Surrogate-model predictions (not simulated directly).

[ML-r²SCAN] Y4Rh7Ge6 in Im-3m: K0 = 146 GPa
[ML-r²SCAN] ZnSi3N2 in P63/mmc, No. 194: K0 = 137 GPa
[ML-r2SCAN+U] YbBiIn2O6 in Pmn21, No. 31: K0 = 155 GPa
[ML-r2SCAN+rVV10] TaNOF6 in P-1, No. 2: K0 = 21.7 GPa